Estimates for ideal, clean interfaces

HfN (100)/Bi12GeO20 (100) interface / surrogate r²SCAN+rVV10 (remark: this method failed a lab check: work of separation) / ideal work of separation (W_sep): 2.4 J/m^2
I4/mcm W5Si3(110) on P6/mmm LaZn5(0001) / surrogate r²SCAN+rVV10 / ideal work of separation (W_sep): 3.5 J/m^2
hexagonal YSi2 (11-20)/BaH2 (001) interface / surrogate r²SCAN+rVV10 (remark: this method failed a lab check: work of separation) / ideal work of separation (W_sep): 0.9 J/m^2
ScB2 (10-11)/TaB2 (10-12) interface / surrogate r²SCAN+rVV10 / ideal work of separation (W_sep): 3.1 J/m^2
CuTe (001)/hexagonal NbN (10-10) interface / surrogate r²SCAN+rVV10 / ideal work of separation (W_sep): 0.4 J/m^2
BaCl2 (100)/RuSi (100) interface / surrogate r²SCAN+rVV10 / ideal work of separation (W_sep): 0.9 J/m^2
R32 Ni3Se2(10-11) on P213 CoSi(110) / surrogate r²SCAN+rVV10 / ideal work of separation (W_sep): 1.8 J/m^2
LaP (100)/CdP2 (100) interface / surrogate r²SCAN+rVV10 / ideal work of separation (W_sep): 0.7 J/m^2
HfSiS (001)/Fe4N (100) interface / surrogate r²SCAN+rVV10 / ideal work of separation (W_sep): 2 J/m^2
SrMg (110)/TaGe2 (0001) interface / surrogate r²SCAN+rVV10 / ideal work of separation (W_sep): 1.9 J/m^2
Co2MnSi (111)/SrHg (110) interface / surrogate r²SCAN+rVV10 / ideal work of separation (W_sep): 2.4 J/m^2
BaPd (010)/RbNdSe2 (10-14) interface / surrogate r²SCAN+rVV10 (remark: this method failed a lab check: work of separation) / ideal work of separation (W_sep): 0.8 J/m^2
Fm-3m LaTe(100) on Pm-3m Sc3InN(111) / surrogate r²SCAN+rVV10 / ideal work of separation (W_sep): 1.4 J/m^2
Ti (10-10)/MnTe (10-10) interface / surrogate r²SCAN+rVV10 (remark: this method failed a lab check: work of separation) / ideal work of separation (W_sep): 2.3 J/m^2
Fm-3m Al(111) on P63/mcm Nb5N6(10-10) / surrogate r²SCAN+rVV10 / ideal work of separation (W_sep): 2.9 J/m^2
Os (0001)/TlBiS2 (0001) interface / surrogate r²SCAN+rVV10 (remark: this method failed a lab check: work of separation) / ideal work of separation (W_sep): 0.9 J/m^2